Predictions of a model fitted to DFT (not simulated directly)

Task: estimate the ML-r²SCAN result for a Ti₃Rh gate electrode on ZrO₂ (remark: a learned potential made the glass; this method failed a lab check).
Answer: metal gate effective work function 3.8 eV

Task: estimate the ML model of the study of adsorption in HSE06+D4 (starting from r2SCAN's structures) result for the (112̄2) facet of PrHfNbO₆ (P312).
Answer: energy of adsorption of CO from the D4-corrected HSE06 hybrid functional -0.7 eV

Task: estimate the ML-r2SCAN+rVV10 result for RbKMg₂P₂ (P2₁/c).
Answer: effective mass of electrons 0.25 mₑ

Task: estimate the ML-r²SCAN result for Mg3ZnHg12S16 (Pm) (at 300 K).
Answer: isotopically pure lattice thermal conductivity 0.4 W/(m K)

Task: estimate the ML-r²SCAN result for the (101) facet of Sr₅Mo₂O₈ (I4/mmm).
Answer: ionization energy 2.5 eV

Q: What does ML-r2SCAN+U give for CaMn₃O₆ (P2₁/c) (300 K)?
A: The isotopically pure lattice thermal conductivity is 6 W/(m K).

Task: estimate the ML-r²SCAN result for the (010) facet of C₁₄H₁₂BrNO₂ (Pc).
Answer: surface energy per unit area 0.1 J/m²

Task: estimate the ML-r2SCAN+rVV10 result for the (105) facet of LaOsGe₃ (I4mm).
Answer: electron work function 4.1 eV

Task: estimate the ML-r²SCAN result for Ti₁₅AlSb₆ (P4̄2m).
Answer: shear modulus μ 59 GPa

Q: What does ML-r2SCAN+rVV10 with HSE06 band edges give for O_Sb in ordered AlSb₀.₂₅As₀.₇₅ (P4̄3m) (in the growth regime where the defect forms most readily) (remark: further charges may be stable)?
A: The defect formation energy E^f for a mid-gap Fermi level is 2.4 eV.

Q: What does ML-r²SCAN give for melt-quenched amorphous Si₀.₃₅Y₀.₃₃W₀.₃₂O₂.₁₅₅ (remark: a learned potential made the glass)?
A: The low-frequency dielectric constant is 10.

Q: What does ML-r²SCAN give for Nb3Ir on AlP(110)?
A: The interfacial energy σ is 1.1 J/m².

Task: estimate the ML-r2SCAN+rVV10 result for the (12-1) surface of HfIn6Bi4 (Pm).
Answer: surface energy per unit area 0.5 J/m²

Q: What does ML-r2SCAN+rVV10 give for a Cu(110) contact to 1L-SnSe?
A: The unrelaxed interfacial cleavage energy is 1.6 J/m².

Task: estimate the ML-HSE06 result for TlReSnS₄ (P4/mmm).
Answer: predicted E_gap 0.6 eV

Task: estimate the ML-r2SCAN+rVV10 result for yttrium(III) telluride (C2/c).
Answer: predicted E_gap 0.9 eV

Q: What does ML-QSGW give for ReGa₂Ge (P4₂/mnm)?
A: The predicted E_gap is 0.9 eV.

Q: What does ML-r²SCAN give for the (100) facet of YTi₂Nb (P4/mmm)?
A: The electron work function is 3.2 eV.

Q: What does ML-HSE06 with spin–orbit coupling give for an AlAsSb (18.75% Sb)/In₀.₅Ga₀.₅As₀.₇₅P₀.₂₅ heterostructure, strained to GaAs (001) (remark: this method failed a lab check)?
A: The valence-band edge of AlAs₀.₈₁₂₅Sb₀.₁₈₇₅ above that of In₀.₅Ga₀.₅As₀.₇₅P₀.₂₅ is -0.2 eV.

Task: estimate the ML-r²SCAN result for Y₅C (I4̄m2).
Answer: intrinsic resistivity at 300 K 148 μΩ·cm

Task: estimate the ML-r2SCAN+rVV10 with HSE06 band edges result for SrNb₂O₆(010) [P2₁/c]/SnO(001) [P4/nmm].
Answer: valence-band edge of SrNb₂O₆ above that of SnO -3.3 eV

Task: estimate the ML-r2SCAN with HSE06 band edges result for YIn on SiGe(001) (remark: this method failed a lab check).
Answer: n-type SBH 0.3 eV

Q: What does ML-r2SCAN+rVV10 give for melt-quenched amorphous As₆S₄₂Se₅₂ (remark: a learned potential made the glass)?
A: The density (d) is 3.3 g/cm3.

Task: estimate the ML-r²SCAN result for Zn₃Rh₂SnO₈ (C2/m).
Answer: ε(0) 10

Q: What does ML-r2SCAN+rVV10 with HSE06 band edges give for AlSb(110) [F4̄3m]/CaCd₂Sb₂(101̄1) [P3̄m1]?
A: The valence-band edge of AlSb above that of CaCd₂Sb₂ is -0.5 eV.

Task: estimate the ML-r²SCAN result for the (110) facet of lithium peroxide (P4₂/mnm) (from the bulk band edges).
Answer: ionization energy 4.5 eV

Q: What does ML-r²SCAN give for Ca₁₁Si₉As₁₆ (Pmmn)?
A: The mh is 0.9 mₑ.

Q: What does ML-r2SCAN+rVV10 give for Cs₂Se₃ (Pnma)?
A: The Tr(κL)/3 of the isotopically pure material at 300 K (BTE, r2SCAN functional) is 0.4 W/(m K).

Task: estimate the ML-r2SCAN+rVV10 result for a ZrSiTe contact to 1L-ZrNCl.
Answer: unrelaxed interfacial cleavage energy 0.2 J/m²

Task: estimate the ML-r²SCAN result for double perovskite Sr₂ZnUO₆ (remark: without LO-TO splitting).
Answer: maximum zone-center phonon frequency (no LO-TO splitting) 730 cm^-1

Task: estimate the ML-r²SCAN result for Mg₃MnO₄ (I4̄m2).
Answer: formation energy -2.7 eV per atom

Q: What does ML-r2SCAN+rVV10 give for LaAgZnAs2 (P3m1) (temperature: 300)?
A: The Tr(κL)/3 of the isotopically pure material at 300 K (BTE, r2SCAN functional) is 1.7 W/(m K).